Output of a DFT surrogate for known or invented materials (not calculations).

ML-DFT (r2SCAN) gives Zr3Ta3Zn4Ni2 in Ibam a maximum integrated spin magnetization within an atomic sphere of 0.32 Bohr magnetons.
ML-DFT (r2SCAN) gives EuAmZr2O7 in Imma a maximum integrated spin magnetization within an atomic sphere of 6.00 Bohr magnetons.
ML-DFT (r2SCAN) predicts that Ta2MnSi9 in P4/mmm has a maximum integrated spin magnetization within an atomic sphere of 1.21 Bohr magnetons.
ML-DFT (r2SCAN) gives Zr3Ti2AlV3Mo3 in F-43m a maximum integrated spin magnetization within an atomic sphere of 1.57 Bohr magnetons.